# Predictions of a model fitted to DFT (not simulated directly)

Calculations on glassy 96.9ZrO2-3.1Y2O3 (mol%) with ML-r²SCAN (remark: a learned potential made the glass) yield a static dielectric constant of 23.9.
With ML-RPBE, we obtain for an orthorhombic PrTiS3(001) slab (Pnma, #62) an O adsorption energy (RPBE) of -0.80 eV.
Calculations on the (101) surface of CoAgTi (Cmcm) with ML-r²SCAN yield a surface energy σ of 1.69 J/m².
Calculations on Nb4N5 in contact with α-Ga2O3 (0001) with ML-r²SCAN yield an interfacial energy per unit area (γ_int) of 0.07 J/m².
Calculations on trigonal La3MgFe2O9 (P-3m1, #164) with ML-r²SCAN yield a plasma frequency of 1.26 eV.
Calculations on glassy 68.4WO3-31.6Ta2O5 (mol%) with ML-r2SCAN with HSE06's shift (remark: a learned potential made the glass; this method failed a lab check) yield a predicted E_Tauc of 4.08 eV.
Calculations on monoclinic Tl4Ni7(NO4)6 (Cm, #8) with ML-r2SCAN+U yield a me* of 6.1 mₑ.
With ML-r²SCAN, we obtain for orthorhombic Rb2Se3 (Cmc21, #36) a me* of 0.47 mₑ.
Calculations on orthorhombic CoPt4Si3 (Pmmm, #47) with ML-r²SCAN yield a plasma frequency of 3.75 eV.
With ML-r2SCAN+rVV10, we obtain for the MnPS4 homobilayer (remark: this method failed a lab check) an energy per unit area required to separate the layers of 0.256 J/m².
With ML-r²SCAN, we obtain for rhombohedral La2ZnCu16 (R3m, #160) a heat of formation of -0.10 eV per atom.
Calculations on β-Al1.5In0.5O3/β-Al1.25In0.25Ga0.5O3 on β-Al0.25Ga1.75O3(010) with an ML model of a dielectric-dependent hybrid+SOC (remark: this method failed a lab check) yield a ΔEv (β-Al1.5In0.5O3 relative to β-Al1.25In0.25Ga0.5O3) of -0.09 eV.
Calculations on a tetragonal Sc2CdSb4(100) slab (P-4m2, #115) with ML-r2SCAN+rVV10 yield a work function φ of 4.55 eV.
Calculations on a stack with a mixed oxide of holmium (50%) and strontium (50%) between amorphous SiO2 and amorphous HfO2 with ML-r²SCAN (remark: a learned potential made the glass; this method failed a lab check; the HfO2 is largely crystalline) yield a ΔVth of -0.806 V.
Calculations on Y2TiAuO (P4/mmm) with ML-r²SCAN yield a bulk modulus B0 of 116 GPa.
With ML-r2SCAN with HSE06 band edges, we obtain for a vacancy on the O sublattice (V_O) in triclinic MgGe2O5 (P-1, #2) (at the chemical potential limit most favorable to the defect) (remark: further charges may be stable) a formation energy with the Fermi level at midgap of 0.77 eV.
With ML-r²SCAN, we obtain for Sn dissolved in W at 650 K a free energy of grain boundary segregation of -1.54 eV.
With ML-RPBE, we obtain for an orthorhombic TaAl2(131) slab (Cmmm, #65) a DFT-RPBE NH adsorption energy of -0.86 eV.
Calculations on the MnSe2 homobilayer with ML-r2SCAN+rVV10 (remark: this method failed a lab check) yield an energy per unit area required to separate the layers of 0.316 J/m².
With ML-r²SCAN, we obtain for orthorhombic Al3Co4Pt5 (Pbam, #55) an elastic shear modulus of 91 GPa.
Calculations on the (110) surface of MnLi5 (Cmmm) with ML-RPBE yield an O adsorption energy (RPBE) of -2.17 eV.
With ML-r2SCAN with HSE06's shift, we obtain for amorphous Al71Si18Ba11 oxide (remark: a learned potential made the glass; this method failed a lab check) a predicted E_Tauc of 5.92 eV.
With ML-r²SCAN, we obtain for hexagonal Tb3RbSnS7 (P63, #173) a static relative permittivity of 14.2.
With ML-r²SCAN, we obtain for orthorhombic MgFeAlO4 (Imma, #74) (remark: without LO-TO splitting) a highest phonon wavenumber at q = 0 (without LO–TO splitting) of 720 cm-1.
With ML-r²SCAN, we obtain for an orthorhombic SrCaBeAsSb(010) slab (Cmc21, #36) (from the bulk band edges) an E_vac − E_VBM of 2.26 eV.
With ML-r²SCAN, we obtain for silicon titanium oxynitride glass (Ti/(Si+Ti) = 0.16, N/(N+O) = 0.07) (remark: a learned potential made the glass) a predicted bandgap with tail states of 2.72 eV.
With ML-r2SCAN+rVV10 with HSE06 band edges, we obtain for a β-Ta2N (0001) contact on trigonal SrZn2As2 (0001), coincidence cell 2 (remark: this method failed a lab check) an Ec − EF at the interface of 0.36 eV.
Calculations on ThTi3NbC5 (Amm2) with ML-r²SCAN yield an elastic shear modulus of 135 GPa.
Calculations on Re (0001) on YPO4 (100) with ML-r2SCAN+rVV10 with HSE06 band edges yield an Ec − EF at the interface of 3.59 eV.
With ML-r²SCAN, we obtain for a tetragonal HfNb4Re5(113) slab (P4/mmm, #123) a surface energy σ of 3.33 J/m².
Calculations on Re (0001)/monolayer GeS with ML-r2SCAN+rVV10 with HSE06 band edges (remark: this method failed a lab check) yield an Ec − EF at the interface of 0.96 eV.
Calculations on a neutral Ni vacancy in CuNi4Pt4 (I4/mmm) (Ni-rich) with ML-r²SCAN yield a formation energy E_f of 1.22 eV.